README: all listed values are machine-learned estimates of what the stated method would give and should not be cited as calculations or measurements. Some random noise has been added.

Note that the ML-predicted r2SCAN+rVV10 film-substrate work of separation (including relaxation, with the impurity remaining on the surface where it is more stable) for the Os(0001)/TiSi₂(010) (C54 type) stack with boron at an areal density of 13.5 nm^-2 between the layers (remark: this method has passed no lab check, and failed one on pairs that react) is 4.1 J m-2.
This section concerns the Cu(111)/anti-CdI2-structured Nb₂C(011̄1) stack with an amount of carbon equivalent to 0.58 ML between the layers (remark: this method has passed no lab check, and failed one on pairs that react), whose interfacial work of separation in ML-predicted r2SCAN+rVV10 is 3.2 J m-2.
Using ML-predicted r2SCAN, we find that the segregation energy for tin on a host lattice site at the junction of ZrC (rock salt) and Si(110) (remark: an idealized interface) is -0.17 eV.
This section concerns CuZn(110) deposited over 4.9e14 chromium atoms per square centimetre on molybdenum disilicide-structured WSi₂(001) (remark: this method has passed no lab check, and failed one on pairs that react), whose relaxed work of adhesion in ML-predicted r2SCAN+rVV10 is about 3.1 J m-2.
This section concerns the Cl-Sb pair (Cl(Si)–Sb(Si)) in silicon, whose E_bind for neutral pair from neutral constituents (> 0 is attractive) in ML-predicted HSE06 is 1.66 eV.
For a single boron atom replacing Ge located at the Ge(111)/PdSi boundary (remark: an idealized interface), the ML-predicted r2SCAN interface segregation energy (referenced to the dopant inside the semiconductor, negative if the best interface site attracts it) is about -0.4 eV.
For the solute segregation energy (energy with the dopant at its preferred interface site less that with it in the semiconductor) of a single niobium interstitial at an interface site in the GdSi₂/Si(110) stack (remark: an idealized interface), ML-predicted r2SCAN yields -2.8 eV.
ML-predicted r2SCAN puts the bulk-to-interface segregation energy for zinc at an interstitial site at the interface between YIn₃ and Si(110) (remark: an idealized interface) at about -3.1 eV.
System: sulfur occupying one Ge site at the Ge(111) face beneath a layer of TaPd₃ (remark: an idealized interface); functional: ML-predicted r2SCAN; dopant segregation energy: -2.2 eV.
With ML-predicted HSE06, the binding energy (positive if they attract) (between neutral defects) for a F–Ti defect pair (F_{Si}–Ti_{Si}) in diamond cubic elemental silicon (Fd3̄m, No. 227) is 2.66 eV.
Note that the ML-predicted r2SCAN bulk-to-interface segregation energy for one chromium atom in an interstitial position at the boundary between SiGe(100) and a film of a-ScTaO₄ (remark: an idealized interface; a learned potential made the glass) is -1.9 eV.
Here the relaxed work of separation for Ag(111) on molybdenum disilicide-structured WSi₂(001) with phosphorus at an areal density of 7.3 nm^-2 where the two meet (remark: not checked against measurements) is given by ML-predicted r2SCAN as about 0.61 J m-2.
Our ML-predicted HSE06 estimate of the Eb (energy cost of separating the pair) for neutral defects for a complex of carbon at the selenium position and gallium at the tungsten position (CSe–GaW) in 2H-Se2W is 0.9 eV.
